Properties predicted by machine learning for known or invented materials (not simulated directly):

Compound & Symmetry & Case & Theory & Remark & Result \\
\hline
GaSbS$_3$ & Pnma & - & ML-r2SCAN+rVV10 & - & shear elastic modulus 17.6 GPa \\
Ge/Al$_x$Ga$_{1-x}$P (x = 0.5) interface, coherently strained to (110)-oriented GaP & - & - & ML-HSE06 with spin–orbit coupling & this method failed a lab check & CBO (Al$_{0.5}$Ga$_{0.5}$P − Ge) 0.19 eV \\
Si(111) contacted by YC$_2$, with Mo segregated at the interface & - & - & ML-r2SCAN with HSE06 band edges & this method failed a lab check & Schottky barrier height for electrons 0.45 eV \\
Sc$_5$ZrIn$_3$ & P6$_3$/mcm & (11-20) facet & an ML model of the study of adsorption in HSE06+D4 (starting from r2SCAN's structures) & - & E$_{ads}$(S) from HSE06+D4 -3.88 eV \\
P42/mnm GeO2(101) on Fm-3m K2SnCl6(110) & - & - & ML-r2SCAN+rVV10 with HSE06 band edges & - & VBO (GeO$_2$ − K$_2$SnCl$_6$) 0.25 eV \\
monoclinic LaNbO$_4$(010)/tetragonal K$_2$HgO$_2$(110) & - & - & ML-r2SCAN+rVV10 with HSE06 band edges & - & VBO (LaNbO$_4$ − K$_2$HgO$_2$) -0.93 eV \\
film of A15 Cr$_3$Si(110) on cubic ScAl$_3$(100) & - & - & ML-r2SCAN+rVV10 & this method failed a lab check & work of separation W$_{sep}$ 4.27 J/m2 \\
β-BiF$_3$(100) with a CuAu-I-type MnPt(001) overlayer, coincidence cell 2 & - & - & ML-r2SCAN+rVV10 with HSE06 band edges & this method failed a lab check & Schottky barrier height for electrons 1.81 eV \\
orthorhombic K$_3$SbS$_4$ & - & - & ML-HSE06 & - & high-frequency dielectric constant ε$_∞$ 3.58 \\
HgIn2S4 & R-3c & - & ML-HSE06 & - & high-frequency dielectric constant ε$_∞$ 7.11 \\
Ta$_4$Ti$_8$AlC$_{11}$ & R-3m & - & ML-r²SCAN & - & ΔH$_f$ -0.88 eV atom⁻¹ \\
TlAlMo$_2$O$_8$ & P-3m1 & (01-11) facet, from the bulk band edges & ML-HSE06 & - & VBM depth below vacuum 8.54 eV \\
ScAsO$_4$ & Pnc2 & point defect As$_{\mathrm{i}}$, under the most favorable growth conditions for the defect & ML-r2SCAN with HSE06 band edges & further charges may be stable & defect formation energy with E$_F$ halfway between the VBM and CBM 3.51 eV \\
Gd2PtAl6Si4 & R-3m & - & ML-r²SCAN & - & bulk modulus 93 GPa \\
Ge(111) contacted by TiRu & - & - & ML-r²SCAN & - & interface energy per unit area 1.07 J/m2 \\
Hf & P6$_3$/mmc & Co as a dilute alloying solute & ML-r²SCAN & - & solution energy relative to the elemental solute 1.07 eV \\
tetragonal Al$_2$S$_3$ & - & point defect F$_{\mathrm{S}}$ & ML-HSE06 & further charges may be stable & transition level ε(0/+) measured from the VBM 2.55 eV \\
beta-W & - & Al as a dilute alloying solute & ML-r²SCAN & - & solution energy relative to the elemental solute 0.01 eV \\
P63/mmc WB2(0001) on R-3c NaNO3(10-14) & - & - & ML-r2SCAN+rVV10 with HSE06 band edges & this method failed a lab check & Schottky barrier height for electrons 1.21 eV \\
TiMnRhSi & F-43m & - & ML-r²SCAN & - & shear elastic modulus 131 GPa \\
Ti2SiTe4 & P-1 & - & ML-HSE06 & - & predicted E$_g$ 0.07 eV \\
Rh2O3(II)-type In$_2$O$_3$ & - & point defect Bi$_{\mathrm{In}}$ & ML-r2SCAN with HSE06 band edges & further charges may be stable & transition level ε(0/+) measured from the VBM 1.50 eV \\
Ba$_4$GaSbO$_8$ & Cmmm & - & ML-r²SCAN & - & static dielectric constant ε$_0$ 18.0 \\
NaSr$_3$AlGa$_2$P$_5$ & P2$_1$/c & 300 K & ML-r²SCAN & - & lattice thermal conductivity κ$_l$ in the absence of isotopic disorder 2.07 W/m-K \\